Machine-learning estimates, not calculations

ML-r2SCAN+rVV10 predicts that P-3m1 Co2AlSi2(0001) on C2/m Y2Si2O7(010) (remark: this method failed a lab check: work of separation) has a work per unit area to separate the interface into two free surfaces of 0.9 J m-2.

ML-r2SCAN+rVV10 gives trigonal CdAs₂O₆ (10-10) with a tetragonal TaNi₂ (001) overlayer (remark: this method failed a lab check: work of separation) a work per unit area to separate the interface into two free surfaces of 3.2 J m-2.

ML-r2SCAN+rVV10 gives cubic MgPd (100) with a cubic TbHg (111) overlayer a work per unit area to separate the interface into two free surfaces of 2.7 J m-2.

ML-r2SCAN+rVV10 predicts that cubic YP (100) with a tetragonal Hf₂Si (001) overlayer has a work per unit area to separate the interface into two free surfaces of 2.6 J m-2.

ML-r2SCAN+rVV10 gives cubic Mo₃Al₂C (110) with a hexagonal ZrTe (11-20) overlayer a work per unit area to separate the interface into two free surfaces of 2.4 J m-2.

ML-r2SCAN+rVV10 predicts that monoclinic Sr₂Ru₃O₁₀ (10-1) with an orthorhombic FeB (001) overlayer has a work per unit area to separate the interface into two free surfaces of 3.6 J m-2.

ML-r2SCAN+rVV10 predicts that tetragonal CaGeN₂ (110) with an orthorhombic Ni₂Ge (001) overlayer (remark: this method failed a lab check: work of separation) has a work per unit area to separate the interface into two free surfaces of 2.4 J m-2.

ML-r2SCAN+rVV10 predicts that cubic SrTiO₃ (100) with a hexagonal Ni₃N (0001) overlayer (remark: this method failed a lab check: work of separation) has a work per unit area to separate the interface into two free surfaces of 1.8 J m-2.

ML-r2SCAN+rVV10 predicts that trigonal MgAl₂C₂ (10-11) with a cubic CaF₂ (111) overlayer has a work per unit area to separate the interface into two free surfaces of 0.8 J m-2.

ML-r2SCAN+rVV10 gives cubic LiI (100) with an orthorhombic Sr₃As₄ (110) overlayer a work per unit area to separate the interface into two free surfaces of 0.5 J m-2.

ML-r2SCAN+rVV10 predicts that Cc Ga2S3(010) on P-3m1 CaMg2N2(0001) has a work per unit area to separate the interface into two free surfaces of 0.8 J m-2.

ML-r2SCAN+rVV10 predicts that monoclinic Ni₃Sn₄ (100) with a tetragonal Co₂B (101) overlayer has a work per unit area to separate the interface into two free surfaces of 3.6 J m-2.

ML-r2SCAN+rVV10 predicts that trigonal SnS₂ (0001) with a monoclinic Co₂Al₉ (001) overlayer (remark: this method failed a lab check: work of separation) has a work per unit area to separate the interface into two free surfaces of 1.9 J m-2.

ML-r2SCAN+rVV10 predicts that cubic ThRh₃ (111) with a hexagonal Ta₅N₆ (0001) overlayer has a work per unit area to separate the interface into two free surfaces of 3.2 J m-2.

ML-r2SCAN+rVV10 predicts that I4/mcm Ta2Si(112) on Cmc21 Si2N2O(010) (remark: this method failed a lab check: work of separation) has a work per unit area to separate the interface into two free surfaces of 3 J m-2.

ML-r2SCAN+rVV10 predicts that Zr(0001) on YSi(111) (CrB structure) (remark: this method has passed no lab check, and failed one on pairs that react) has a reversible work per unit area to separate the interface into two free surfaces of 2.7 J m-2.

ML-r2SCAN+rVV10 predicts that orthorhombic TiP₂S₆ (100) with a cubic VIr₃ (100) overlayer (remark: this method failed a lab check: work of separation) has a work per unit area to separate the interface into two free surfaces of 2.5 J m-2.

ML-r2SCAN+rVV10 predicts that tetragonal NbGa₃ (101) with a cubic LaTe (100) overlayer has a work per unit area to separate the interface into two free surfaces of 1.5 J m-2.

ML-r2SCAN+rVV10 predicts that N-terminated Ti₃AlN (001) (antiperovskite structure) with a CuZn (110) overlayer (remark: this method has passed no lab check, and failed one on pairs that react) has a reversible work per unit area to separate the interface into two free surfaces of 2.4 J m-2.

ML-r2SCAN+rVV10 predicts that cubic AlP (100) with an orthorhombic CoGe₂ (111) overlayer (remark: this method failed a lab check: work of separation) has a work per unit area to separate the interface into two free surfaces of 1.5 J m-2.

ML-r2SCAN+rVV10 predicts that tetragonal WSi₂ (101) with a hexagonal MgB₂ (10-11) overlayer has a work per unit area to separate the interface into two free surfaces of 4 J m-2.

ML-r2SCAN+rVV10 predicts that GaSe (0001) [P6₃/mmc] with a monoclinic Ta₂O₅ (110) overlayer has a work per unit area to separate the interface into two free surfaces of 0.3 J m-2.

ML-r2SCAN+rVV10 predicts that ZrO₂ (110) (polar orthorhombic hafnia structure) with a Pt (001) overlayer (remark: this method failed a lab check: a work of adhesion's change between two substrates) has a reversible work per unit area to separate the interface into two free surfaces of 1.7 J m-2.

ML-r2SCAN+rVV10 gives monoclinic Lu₂WO₆ (001) with a cubic NbIr₃ (100) overlayer (remark: this method failed a lab check: work of separation) a work per unit area to separate the interface into two free surfaces of 3 J m-2.

ML-r2SCAN+rVV10 gives orthorhombic ZrSi₂ (001) with a rhombohedral LaCuO₃ (11-20) overlayer a work per unit area to separate the interface into two free surfaces of 3.7 J m-2.

ML-r2SCAN+rVV10 predicts that hexagonal K₃Bi (10-10) with a cubic Ti₂C (111) overlayer (remark: this method failed a lab check: work of separation) has a work per unit area to separate the interface into two free surfaces of 1 J m-2.

ML-r2SCAN+rVV10 predicts that monoclinic Cu₆Sn₅ (100) with a cubic LiTl (110) overlayer has a work per unit area to separate the interface into two free surfaces of 1.3 J m-2.

ML-r2SCAN+rVV10 gives hexagonal YB₂ (10-11) with an orthorhombic W₂C (111) overlayer a work per unit area to separate the interface into two free surfaces of 3.7 J m-2.

ML-r2SCAN+rVV10 predicts that cubic Fe₃Si (111) with a W (111) [Pm-3n] overlayer has a work per unit area to separate the interface into two free surfaces of 6.8 J m-2.

ML-r2SCAN+rVV10 predicts that P213 RhSi(100) on P6222 CrSi2(10-10) (remark: this method failed a lab check: work of separation) has a work per unit area to separate the interface into two free surfaces of 3.1 J m-2.

ML-r2SCAN+rVV10 predicts that cubic BaZrO₃ (110) with an orthorhombic In₄Se₃ (010) overlayer has a work per unit area to separate the interface into two free surfaces of 0.6 J m-2.

ML-r2SCAN+rVV10 predicts that cubic Pt (111) with an orthorhombic TiGe₂ (010) overlayer has a work per unit area to separate the interface into two free surfaces of 3.7 J m-2.